# Learned estimates of DFT results for real and hypothetical materials (not calculations)

With ML-r2SCAN+rVV10 with HSE06 band edges, we obtain for a film of rhombohedral LiRhO2(0001) on tetragonal SnO2(110), coincidence cell 3 a valence band offset (film relative to the substrate) of 2.29 eV. Calculations on R-3m RbErO2(0001) on Fm-3m PbS(100) with ML-r2SCAN+rVV10 with HSE06 band edges (remark: 4f levels left out) yield a valence band offset (film relative to the substrate) of 0.50 eV.